A machine-learned model estimated all of the following values to approximate the stated functional; they are not calculations or measurements. Some random noise has been added.

At the ML-r²SCAN+rVV10 level, the interfacial work of separation for an interface holding chlorine at an areal density of 2.2 nm^-2 between Cu(111) and LaScO₃(100) (orthorhombic perovskite type) (remark: this method failed a lab check: a work of adhesion's change between two substrates) is about 0.93 J/m2.
Question: For an overlayer of Au(001) on MgO(001) (rock salt type) with manganese at a dose of 6.3e14 cm^-2 at the buried interface (remark: not checked against measurements), what is the film-substrate work of separation (including relaxation, with the impurity remaining on the surface where it is more stable) in ML-DFT (r2SCAN)? Answer: 1.1 J/m2.
The ML-DFT (r2SCAN) result for the separation energy per unit area (after relaxation, impurity kept on the side that minimizes the energy) of the Sb(0001)/HfO₂(1̄11) (baddeleyite structure) boundary decorated with 3.8 chlorine atoms per square nanometre (remark: not checked against measurements) is about 0.1 J/m2.
The work of separation (relaxed separated slabs minus the joined interface, per unit area, with the impurity on its preferred side) that ML-DFT (r2SCAN) assigns to Al(111)/Zr-ended ZrB₂(0001) (aluminium diboride type) with 4.9 atoms of aluminum per square nanometre between film and substrate (remark: not checked against measurements) is 2.3 J/m2.
For the Pt(111)/SiO₂(001) (α-cristobalite structure) interface after the addition of 9.0 nitrogen atoms per square nanometre (remark: not checked against measurements), the work of separation after relaxation at the ML-DFT (r2SCAN) level of theory is 0.3 J/m2.
The ML-DFT (r2SCAN) prediction for the relaxed work of separation of the Ir(111)-on-ZrO₂(111) (baddeleyite structure) interface carrying 9.1 oxygen atoms per square nanometre (remark: not checked against measurements) is 0.1 J/m2.
The ML-r²SCAN+rVV10 functional places the work of separation (relaxed, with the impurity staying on whichever surface gives the lower energy) for an interface holding 8.0e14 phosphorus atoms per square centimetre between Ag(111) and InTaO₄(010) (wolframite type) (remark: this method failed a lab check: a work of adhesion's change between two substrates) at about 0.77 J/m2.
What does ML-DFT (r2SCAN) give for the work of adhesion (energy per area to part the interface into relaxed surfaces, leaving the impurity where the energy is lower) of the Cd(0001)/Mo-ended SrMoO₃(001) (cubic perovskite type) stack with 1.2e15 nitrogen atoms per square centimetre between the layers (remark: not checked against measurements)? about 0.1 J/m2.
The short answer is that the ML-DFT (r2SCAN) film-substrate work of separation (including relaxation, with the impurity remaining on the surface where it is more stable) for the NiAl(110)/WSi₂(001) (molybdenum disilicide type) interface with sulfur impurities at 7.3e14 cm⁻² (remark: not checked against measurements) is about 1.05 J/m2.
In this work, the relaxed work of separation for the Os(0001)/VB(111) (CrB type) stack with 6.7 atoms/nm² of nitrogen between the layers (remark: this method has passed no lab check, and failed one on pairs that react) at the ML-r²SCAN+rVV10 level is about 3.6 J/m2.
For Ir(111)/CaSnO₃(001) (orthorhombic perovskite type) with hydrogen at an areal density of 10.1 nm^-2 between film and substrate (remark: not checked against measurements), ML-DFT (r2SCAN) gives the work of separation as 0.5 J/m2.
